Surrogate-model predictions

Crystal & Space group & System & Functional & Remark & Result \\
\hline
C & Fd-3m & Co atom at an interstitial site paired with a Cu atom at an interstitial site & surrogate HSE06 & shallow levels aren't counted & ε(+1/0) − E_V 2.78 eV \\
monoclinic HfO2 & - & F on O's site next to interstitial C & estimated HSE06 & shallow levels aren't counted & +3/+2 ionization level above the VBM 2.6 eV \\
β-Si3N4 & - & interstitial Cr next to interstitial H & ML-HSE06 & shallow levels aren't counted & 0/-1 charge-state transition energy above the VBM 4.4 eV \\
rutile TiO2 & - & missing O atom next to an extra, interstitial K atom & estimated HSE06 & shallow levels aren't counted & location of ε(+3/+1) above the valence band edge 3.06 eV \\
3C-SiC & - & chlorine atom occupying a carbon site next to a Co_i interstitial & estimated HSE06 & shallow levels aren't counted & +4/+3 charge-state transition energy above the VBM 0.62 eV \\
alpha-Al2O3 & - & Hf-on-Al substitution paired with one Co atom in an interstitial position at nearest-neighbour distance & ML-estimated HSE06 & shallow levels aren't counted & +2/+1 charge-state transition energy above the VBM 5.63 eV \\
silicon & - & interstitial Cu with an extra Cl atom between lattice sites as its nearest neighbour & ML-HSE06 & shallow levels aren't counted & +2/+1 ionization level above the VBM 0.47 eV \\
α-quartz SiO2 & - & Sn at a site normally held by Si as a nearest neighbour of the Li-on-Si substitution & ML-predicted HSE06 & shallow levels aren't counted & transition level above valence band (-2/-3) 4.32 eV \\
hexagonal La2O3 & - & complex of substitutional C on the La sublattice and Ta on the La site & ML-predicted HSE06 & shallow levels aren't counted & transition level above valence band (-4/-5) 4.7 eV \\
wurtzite BeO & P63mc & Ti in place of one Be atom paired with a Zr atom occupying a Be site & ML-HSE06 & shallow levels aren't counted & transition level above valence band (+4/+3) 2.69 eV \\
C-type Y2O3 & - & B_Y-Se_O pair & ML-predicted HSE06 & shallow levels aren't counted & transition level above valence band (0/-1) 5.14 eV \\
AlN & - & In replacing Al complexed with a vanadium interstitial defect & ML-estimated HSE06 & shallow levels aren't counted & (2+/1+) level relative to the valence band maximum 2.7 eV \\
MgO & Fm-3m & nearest-neighbor pair of a Na_Mg substitution and Cl replacing an O atom & estimated HSE06 & shallow levels aren't counted & +1/0 charge-state transition energy above the VBM 0.07 eV \\
diamond-cubic Ge & - & complex of Sr occupying one Ge site and Li at an interstitial site at nearest-neighbour separation & ML-HSE06 & shallow levels aren't counted & transition level for 0/-1 relative to the VBM 0.25 eV \\
bixbyite In2O3 & - & nickel atom at an interstitial site beside silicon in place of one indium atom & estimated HSE06 & shallow levels aren't counted & +2/+1 thermodynamic level (from VBM) 2.03 eV \\
BN & F-43m & nearest-neighbor pair of Na in place of one B atom and La on the B site & ML-estimated HSE06 & shallow levels aren't counted & E(-1/-2) − E_VBM 2.65 eV \\